Crystal & Symmetry & Functional & Average energy of the polar longitudinal-optic modes [meV] \\
\hline
AlBiSe4 & P2/c & ML-r2SCAN & 18.7 \\
DyTl3Ge3SeI10 & P2 & ML-r2SCAN+rVV10 and r2SCAN & 13.5 \\